Approximate values from a learned model (not simulated directly).

## orthorhombic TiGe2(111) covered by B1 ThSe(100)
ML-r²SCAN+rVV10 results
work function difference (ThSe minus TiGe2): -1.85 eV

## LiZnAlH6 [P321]
ML-r²SCAN results
θ_Debye: 575 K

## Li2Se [Pnma]
ML-r²SCAN shifted to the HSE06 gap results
estimated absorption onset energy minus bandgap: 0.371 eV

## Y13ScSb2P4 [P4/mmm]
ML-r²SCAN results
minimum unscreened plasma energy over polarizations: 1.50 eV

## GeSn (9.375% Sn)/Si0.09375Ge0.78125Sn0.125 heterostructure, pseudomorphic on Ge(110)
ML-HSE06 + spin-orbit coupling results
estimated band gap E_g of Si0.09375Ge0.78125Sn0.125: 0.448 eV

## ZnS6F2 [Amm2]
ML-r²SCAN+rVV10 results
θ_Debye: 230 K

## GeZrRuO6 [P4_2nm]
ML-r²SCAN+U shifted to the HSE06 gap results
index of refraction for c-polarized light (589 nm): 2.52

## Sc4AlN5 [P3c1]
ML-r²SCAN results
cohesive energy (E_coh): 6.36 eV/atom

## Na3Sc10Nb18Te24S4 [I-4m2]
ML-r²SCAN results
stiffness coefficient c13: 33 GPa

## Ag(001) on SnO2(100) (rutile structure)
ML-r²SCAN+rVV10 results
interfacial separation: 1.89 angstrom

## TiGaNiP2O9 [Cm]
ML-PBEsol+U results
stiffness coefficient c11: 227 GPa

## Hf6SrBi2 [P-62m]
ML-r²SCAN results
width of the energy range where the principal components of Re ε differ in sign: 0.000 eV